Predictions of a model fitted to DFT (not first-principles results).

## Fm-3m LiCl(100) on Pbcn MgTe2O5(001)
ML-r²SCAN+rVV10 with HSE06 band edges results
VBO (LiCl − MgTe2O5): -2.05 eV

## Zn7Ga3Fe10PdAu (space group R-3m), (10-14) face
ML-DFT-r2SCAN results
γ_surf: 1.60 J m-2

## tetragonal Cu2S, Cr_Cu
ML-r²SCAN with HSE06 band edges results
remark: further charges may be stable
E(+/0) - E_VBM: 0.83 eV

## NbVB2 (space group Amm2)
ML-DFT-r2SCAN results
remark: without LO-TO splitting
highest Γ-point phonon frequency: 738 cm-1